BGaN$_2$ (space group Pmc2$_1$) / ML-r2SCAN meta-GGA / Fröhlich polaron coupling constant for holes 1.2
Pd$_7$Sn$_3$ (space group C2/m) / ML-r2SCAN meta-GGA / small-sphere absorption in water over the 700–1350 nm range 5.0 μm²/μm³
RhTa$_3$Zn$_2$ (space group P4/mmm) / ML-r2SCAN meta-GGA / DOS at E$_F$ with SOC 0.56 per eV per atom
Ca$_3$Cu$_2$Mo$_3$O$_{18}$Tm$_3$Zn (space group Cm) / ML-r²SCAN and HSE06 / elastic stiffness C33 190 GPa